{"formula": "B4CoLi2MnO12V2", "sg": "P2, #3", "case": "vanadium diffusion via vacancies, ion charge: 1, path: the easiest", "xc": "ML-HSE06 on a learned potential's paths", "diffusion barrier [eV]": 2.1}
{"formula": "ordered In0.125Al0.875N", "sg": "Cm, #8", "case": "nitrogen diffusion via vacancies, ion charge: -3, path: the easiest", "xc": "ML-r2SCAN on a learned potential's paths", "diffusion barrier [eV]": 2.7}
{"formula": "KAlSe2", "sg": "I-42d", "case": "K migration by the vacancy mechanism, charge: 1, path: the easiest", "xc": "ML-r2SCAN+rVV10 on a learned potential's paths", "diffusion barrier [eV]": 0.4}
{"formula": "PbRb2Se4Sn2", "sg": "C2/m, #12", "case": "tin interstitial migration, ion charge: 1, path: the easiest", "xc": "ML-HSE06 on a learned potential's paths", "diffusion barrier [eV]": 0.4}
{"formula": "Ag2HgSnTe4", "sg": "Pmn21", "case": "Ag migration by the vacancy mechanism, path: the easiest", "xc": "ML-r2SCAN+rVV10 on a learned potential's paths", "diffusion barrier [eV]": 0.6}
{"formula": "Ga2GeO5", "sg": "Pnnm, #58", "case": "germanium diffusion via vacancies, ion charge: 2, path: the easiest", "xc": "ML-HSE06 on a learned potential's paths", "diffusion barrier [eV]": 1.6}
{"formula": "ordered Ga0.5In0.5N", "sg": "P3m1, #156", "case": "indium interstitial migration, ion charge: 3, path: the easiest", "xc": "ML-r2SCAN on a learned potential's paths", "diffusion barrier [eV]": 0.7}
{"formula": "Zr2VAuN", "sg": "P4/mmm", "case": "N migration by the vacancy mechanism, path: the easiest", "xc": "ML-r2SCAN on a learned potential's paths", "diffusion barrier [eV]": 3.1}
{"formula": "GaInP2", "sg": "P-4m2", "case": "In migration by the interstitial mechanism, charge: 3, path: the easiest", "xc": "ML-HSE06 on a learned potential's paths", "diffusion barrier [eV]": 0.8}
{"formula": "F3HgRb", "sg": "Pm-3m, #221", "case": "fluorine diffusion via vacancies, ion charge: -1, path: the easiest", "xc": "ML-HSE06 on a learned potential's paths", "diffusion barrier [eV]": 0.1}
{"formula": "Ba2SnO4", "sg": "Cmce", "case": "O migration by the vacancy mechanism, charge: -2, path: the easiest", "xc": "ML-r2SCAN on a learned potential's paths", "diffusion barrier [eV]": 0.5}
{"formula": "CdZn3S4", "sg": "P-43m", "case": "Zn migration by the vacancy mechanism, charge: 2, path: the easiest", "xc": "ML-HSE06 on a learned potential's paths", "diffusion barrier [eV]": 1.3}
{"formula": "MgN4Sc2Sn", "sg": "I-42m, #121", "case": "magnesium interstitial migration, ion charge: 2, path: the easiest", "xc": "ML-r2SCAN on a learned potential's paths", "diffusion barrier [eV]": 1.4}
{"formula": "B2C2Ti2W", "sg": "R-3m, #166", "case": "tungsten diffusion via vacancies, path: the easiest", "xc": "ML-r2SCAN on a learned potential's paths", "diffusion barrier [eV]": 4.8}
{"formula": "Al2C2Sr", "sg": "P-3m1, #164", "case": "aluminum interstitial migration, path: the easiest", "xc": "ML-r2SCAN on a learned potential's paths", "diffusion barrier [eV]": 1.1}
{"formula": "BaCuScTe3", "sg": "Cmcm, #63", "case": "copper diffusion via vacancies, ion charge: 1, path: the easiest", "xc": "ML-r2SCAN+rVV10 on a learned potential's paths", "diffusion barrier [eV]": 1.4}
{"formula": "Ag2CdS4Si", "sg": "Pc, #7", "case": "silver diffusion via vacancies, ion charge: 1, path: the easiest", "xc": "ML-r2SCAN on a learned potential's paths", "diffusion barrier [eV]": 0.5}
{"formula": "Cu2CdGeS4", "sg": "Pmn21", "case": "Cu migration by the vacancy mechanism, charge: 1, path: the easiest", "xc": "ML-HSE06 on a learned potential's paths", "diffusion barrier [eV]": 1.0}
{"formula": "HfSi", "sg": "Cmcm", "case": "Si migration by the vacancy mechanism, path: the easiest", "xc": "ML-r2SCAN on a learned potential's paths", "diffusion barrier [eV]": 0.7}
{"formula": "GeAl12", "sg": "Im-3", "case": "Al migration by the interstitial mechanism, path: the easiest", "xc": "ML-r2SCAN on a learned potential's paths", "diffusion barrier [eV]": 0.3}
{"formula": "ordered GaP0.5As0.5", "sg": "P-4m2, #115", "case": "arsenic interstitial migration, path: the easiest", "xc": "ML-HSE06 on a learned potential's paths", "diffusion barrier [eV]": 0.8}
{"formula": "magnesium selenide (MgSe)", "sg": "P42/mmc, #131", "case": "selenium diffusion via vacancies, ion charge: -2, path: the easiest", "xc": "ML-r2SCAN on a learned potential's paths", "diffusion barrier [eV]": 1.0}
{"formula": "Al5MoO9", "sg": "P-3", "case": "Mo migration by the vacancy mechanism, charge: 2, path: the easiest", "xc": "ML-r2SCAN on a learned potential's paths", "diffusion barrier [eV]": 3.0}
{"formula": "La(SeO4)F", "sg": "C2/m", "case": "F migration by the interstitial mechanism, charge: -1, path: the easiest", "xc": "ML-r2SCAN on a learned potential's paths", "diffusion barrier [eV]": 0.3}